ML-r²SCAN gives intermetallic La2MgCo4Ga3 [P-4m2] a bulk modulus K of 79 GPa.
ML-r²SCAN predicts that Cd and Zn on each other's sites in Zn4CdS5 [R3m] (charge: 0) has a site-exchange energy for two neighboring atoms of -0.2 eV.
ML-r²SCAN gives V_Te⁰ in Ba2Sc2Te5 (barium scandium telluride) [C2/m] (Te-rich conditions) a ΔE_f of 3.0 eV.
ML-r²SCAN gives a TaAl electrode on SiO2 (remark: a learned potential made the glass) an unrelaxed W_sep of 1.0 J/m².
ML-r²SCAN+U and HSE06 gives Mg2NiWO6 (magnesium nickel tungsten oxide) [R3] a static ε_r of 15.
ML-HSE gives CsK2AcI6 (cesium potassium actinium iodide) [R3] an estimated band gap of 4.9 eV.
ML-r²SCAN predicts that a BaHf electrode on HfSiO4 (remark: a learned potential made the glass; this method failed a lab check) has a metal gate effective work function of 3.6 eV.
ML-GGA-PBEsol gives a (221) slab of Zr3WN4 (zirconium tungsten nitride) [Pm-3m] an E_surf of 1.9 J/m².
ML-GGA-PBEsol predicts that intermetallic Zn4In6Ga5Ni3 [P4/mmm] has an estimated band gap of 0.0 eV.
ML-r²SCAN predicts that V2Zn3CdTeO11 [Pna21] has a modulus of elasticity in shear of 32 GPa.
ML-r²SCAN gives a crystalline HfMoC2 electrode on HfO2, interfacial oxygen 7 nm⁻² (remark: a learned potential made the glass) an unrelaxed W_sep of 3.1 J/m².
ML-r²SCAN+rVV10 with HSE06 band edges gives Ba2BiSbO6 (10-14)/SmSI (0001) (remark: 4f levels left out) a hole barrier from Ba2BiSbO6 into SmSI of 1.0 eV.
ML-r²SCAN+rVV10 gives a single manganese impurity atom in C [P63/mmc] a solution energy relative to the elemental solute of 5.0 eV.
ML-r²SCAN predicts that Pr3NiTe (praseodymium nickel telluride) [P21/m] has an enthalpy of formation of -0.8 eV per atom.
ML-r²SCAN gives the (10-10) surface of BaRu2In9 [P6/mmm] a WF of 3.6 eV.
ML-r²SCAN+U+rVV10 gives a (100) slab of orthorhombic Fe2W3O12 an ionization energy of 8.4 eV.
ML-r²SCAN+rVV10 predicts that SiBrCl2 [I-42m] has an isotropic average of the lattice thermal conductivity tensor at 300 K without isotopic disorder (phonon Boltzmann equation, r2SCAN meta-GGA) of 0.6 W/m·K.
ML-r²SCAN+rVV10 predicts that amorphous N52Y48 oxide (remark: a learned potential made the glass) has a formation energy relative to the pure elements of -2.5 eV per atom.
ML-r²SCAN with hybrid band edges gives amorphous Ti0.6Tb0.4O1.8 on monolayer MoSe2 (remark: a learned potential made the glass; this method failed a lab check; 4f levels left out) a conduction band discontinuity (Ti0.6Tb0.4O1.8 minus MoSe2) of 1.3 eV.
ML-r²SCAN gives RbNaPdF6 (rubidium sodium palladium fluoride) [P312] (remark: without LO-TO splitting) a maximum zone-center phonon frequency (no LO-TO splitting) of 560 cm^-1.
ML-r²SCAN+rVV10 predicts that Cs8Ba2La2Hf10O29 [P-3m1] has a hole effective mass m_h* of 3.1 m0.
ML-GGA-PBEsol gives a (21-30) slab of intermetallic Tc7Ni3 [P63mc] an E_surf of 3.0 J/m².
ML-HSE predicts that N_S in Ga2S3 (gallium sulfide) [Imm2] (remark: further charges may be stable) has a (-/0) charge transition level above the VBM of 0.5 eV.
ML-r²SCAN+rVV10 with HSE06 band edges gives Pt(001) on GeO2(101) (rutile structure) a φ_Bn of 1.1 eV.
ML-HSE gives Ni35Os3Ru2O40 (nickel osmium ruthenium oxide) [P-3m1] an estimated band gap of 1.5 eV.
ML-r²SCAN+rVV10 with HSE06 band edges predicts that Bi(0001) on Y2SiO5(−111) (X2 oxyorthosilicate structure) has a φ_Bn of 3.3 eV.
ML-GW (G₀W₀@HSE06) predicts that Co3ZrO5 (cobalt zirconium oxide) [Pca21] has an estimated band gap of 3.1 eV.
ML-HSE06+D3 gives K32Rb7NaAt40 [P-421m] an enthalpy of formation of -1.4 eV per atom.
ML-r²SCAN predicts that Y4NiSe2S [P2/m] has an intraband plasma frequency of 2.7 eV.
ML-r²SCAN+rVV10 gives a dilute Rh solute in Te [Cmce] a solution energy relative to the elemental solute of -0.4 eV.
ML-r²SCAN+rVV10 with HSE06 band edges gives TiAl (101)/Y2SiO5 (−111) a φ_Bn of 2.2 eV.
ML-r²SCAN gives CsNSiF2 [Pnma] an electron effective mass m* of 0.5 m0.